Estimates, from a fitted model

Table. ML-estimated rigidity modulus [GPa].
CdSi0.03Ge0.97As2 (I-42d) is 29.6
Rh0.8Fe0.2Si2 is 63
Ni4Mg2Si7 is 69
Ti3Si0.83Ge0.17C2 is 139
CoSrF4 is 30.0
CsBa4Nb3O12 is 32.6
Cu0.06Zn0.94 is 39.6
Ir0.02Pd0.98 is 48.1
Rb2Sr2C3O9 is 20.2
Cr23B6 is 162
V2LiC is 83
AlSbMo is 88
Dy0.7Lu5.3Mn23 is 62
Ce3Si4Sn13 is 30.0
Mg3InP3 is 28.0
Be3SnCl10 is 7.0